Machine-learning estimates, not calculations

crystal  functional  remark  result
magnesium (0001) on top of palladium monosilicide (011) (MnP type)  ML-r2SCAN+rVV10  this method has passed no lab check, and failed one on pairs that react  work of separation (WoS) 1.99 J/m2
anti-K2NiF4-type Ca4Bi2O (001) with a cubic trivanadium silicide (110) overlayer  ML-r2SCAN+rVV10  this method failed a lab check: work of separation  work of interfacial separation 1.42 J/m2